# Approximate values from a learned model for possibly hypothetical materials

formula, symmetry, case, method, remark, result
GaSi6BiC2O10, P-4m2, -, ML-r²SCAN+rVV10, -, estimated band gap 1.69 eV
amorphous Si49Ge10Te41, -, -, ML-r²SCAN+rVV10, a learned potential made the glass, density 4.15 g/cm³
Al6ON5Cl, Cc, -, ML-r²SCAN+rVV10, -, estimated band gap 3.71 eV
ordered Cs0.5Rb0.5Br, P622, -, ML-r²SCAN+rVV10, without LO-TO splitting, highest zone-center phonon frequency 125 cm-1
MgAs2O6, P6_3/mcm, "interstitial arsenic diffusion, ion charge: 2, path: the easiest", ML-r²SCAN on a learned potential's paths, -, migration barrier 1.49 eV
amorphous Y68Pt14Zr13Si5 oxynitride with 49% N, -, -, ML-r²SCAN with HSE06's shift, a learned potential made the glass; this method failed a lab check, estimated Tauc gap 3.04 eV
"Cd0.4375Mg0.5625S0.9375Se0.0625/CdxMg1−xSe (x = 0.125) heterostructure, pseudomorphic on GaAs0.625Sb0.375(110)", -, -, ML-HSE06 + SOC, this method failed a lab check, electron barrier from the first layer into the second 0.43 eV
"PbSnO3/SrZrxTi1−xO3 (x = 0.75) heterostructure, pseudomorphic on NaNbO3(001)", -, -, an ML model of a dielectric-dependent hybrid + SOC, this method failed a lab check, hole barrier from the first layer into the second 0.87 eV
a-Y0.6Dy0.4O1.29N0.14/WS2 monolayer, -, -, ML-r²SCAN with hybrid band edges, a learned potential made the glass; this method failed a lab check; 4f levels left out, electron barrier 2.88 eV
AgCoF6, P-1, -, ML-r²SCAN+U, -, hole mass 3.6 m_e
Ti4O3N2, C2/m, -, ML-r2SCAN meta-GGA, -, shear modulus 124 GPa
H17C12N3O5, P2_1, -, ML-HSE06 hybrid DFT, -, estimated band gap 4.09 eV
"β-(InxGa1−x)2O3 (x = 0.25)/β-AlxIn1−xGaO3 (x = 0.75) heterostructure, pseudomorphic on β-Ga2O3(−201)", -, -, an ML model of a dielectric-dependent hybrid + SOC, this method failed a lab check, electron barrier from the first layer into the second 0.69 eV
ErInIrPd6, I4mm, -, ML-r2SCAN meta-GGA, -, plasma frequency 3.42 eV
Ra3Br2Sn2Se, Ima2, "neutral selenium monovacancy, under selenium-rich conditions", ML-r²SCAN+rVV10, -, formation energy 4.26 eV
Ag2MgGeS4, Pmn21, "Ag migration by the interstitial mechanism, charge: 1, path: the easiest", ML-HSE06 on a learned potential's paths, -, migration barrier 0.21 eV
"SrxPb1−xHfO3 (x = 0.5)/Ba0.5Sr0.5Zr0.25Ti0.75O3 heterostructure, pseudomorphic on SrSnO3(001)", -, -, an ML model of a dielectric-dependent hybrid + SOC, this method failed a lab check, electron barrier from the first layer into the second -1.39 eV
Na3Y7Ge2S8(001) slab, P-1, -, ML-r2SCAN meta-GGA, -, ionization energy 3.06 eV
AgGa4P3Se2, P1, -, ML-r²SCAN+rVV10, -, estimated band gap 1.19 eV
half-Heusler DyNiSb, -, -, ML-r²SCAN+rVV10, 4f levels left out, estimated band gap 0.40 eV
MgZn8Se8S, P-4m2, -, ML-r²SCAN+rVV10, -, bulk modulus 67 GPa
amorphous hafnium gallium aluminum oxynitride (Hf0.69Ga0.2Al0.11O1.296N0.366), -, -, ML-r²SCAN+rVV10, a learned potential made the glass, formation energy -2.93 eV/atom
a-Si0.6Zn0.4O1.6/InGaAs2, -, -, ML-r²SCAN with hybrid band edges, a learned potential made the glass; this method failed a lab check, electron barrier 2.83 eV
Ga2AuPd4, R-3m, -, ML-r2SCAN meta-GGA, -, estimated band gap 0.00 eV